Machine-learning estimates, not calculations

crystal, functional, remark, separation work [J/m2]
Fm-3m LiCl(100) on P21/m V2O5(001), estimated r2SCAN+rVV10, -, 0.23
film of YGe₃(010) (Cmcm) on Ta₂Ni(211) (I4/mcm), estimated r2SCAN+rVV10, -, 4.14
Cmcm ScSi(010) on Pm-3m HoRh(111), estimated r2SCAN+rVV10, -, 3.01
Pm-3m RuAl(111) on P-3m1 Ho2O2Se(01-11), estimated r2SCAN+rVV10, this method failed a lab check: work of separation, 1.86
P-3m1 SrMg2N2(0001) on Cmce LaOS(111), estimated r2SCAN+rVV10, -, 1.07
film of AlPO₄(0001) (P3₁21) on GaS(0001) (P6₃/mmc), estimated r2SCAN+rVV10, -, 0.26
film of Co₂Si(100) (Pnma) on SiO₂(101̄1) (P3₂21), estimated r2SCAN+rVV10, this method failed a lab check: work of separation, 2.21
film of WSi₂(001) (I4/mmm) on TbNiSb(110) (F4̄3m), estimated r2SCAN+rVV10, this method failed a lab check: work of separation, 2.51